Estimates for ideal, clean interfaces

compound  method  remark  result
Zn(0001)/B-type pentoxide-structured Nb₂O₅(110) interface  ML-r2SCAN+rVV10  this method failed a lab check: a work of adhesion's change between two substrates  reversible work per unit area to separate the interface into two free surfaces 0.68 J m⁻²
cubic YPd₃(100) deposited on cubic Cu(110)  ML-r2SCAN+rVV10  -  work per unit area to separate the interface into two free surfaces 3.3 J m⁻²